- zirconium silver silicide (ZrAgSi2) (space group No. 63), neutral V_{Zr} defect, Zr-rich: ML-PBEsol formation energy E_f 3.6 eV
- SrZr2N3 (space group P-3m1), neutral N vacancy, N-rich: ML-r²SCAN formation energy E_f 3.6 eV
- calcium dysprosium hydride (Ca3DyH9) (space group No. 156), neutral V_{Dy} defect, Dy-rich: ML-r²SCAN formation energy E_f 5.5 eV
- tungsten manganese boride (WMn2B4) (space group No. 71), neutral V_{B} defect, B-rich: ML-r²SCAN formation energy E_f 0.5 eV
- AgGaSeTe (space group No. 9), neutral V_{Ag} defect, Ag-rich: ML-r²SCAN+rVV10 formation energy E_f 0.4 eV
- Ta2BeC3 (space group P-3m1), neutral C vacancy, C-rich: ML-r²SCAN formation energy E_f -0.2 eV
- iron yttrium titanium oxide (FeYTiO5) (space group No. 12), neutral V_{O} defect, O-rich: ML-r²SCAN+U formation energy E_f 4.0 eV
- rubidium lithium gadolinium sulfide (Rb2Li4Gd4S9) (space group No. 12), neutral V_{S} defect, S-rich: ML-HSE06 formation energy E_f 4.8 eV
- thallium silver uranium sulfide (TlAgUS3) (space group No. 63), neutral V_{S} defect, S-rich: ML-r²SCAN+rVV10 formation energy E_f 2.7 eV
- Sc2Al2Cu2AuZn (space group No. 115), neutral V_{Cu} defect, Cu-rich: ML-r²SCAN formation energy E_f 0.6 eV
- rubidium tantalum vanadium nitride (Rb4Ta3VN8) (space group No. 227), neutral v_{N} defect, N-rich: ML-r²SCAN formation energy E_f 2.8 eV
- ZnInSi3SnN7 (space group P21/m), neutral In vacancy, In-rich: ML-r²SCAN formation energy E_f 6.1 eV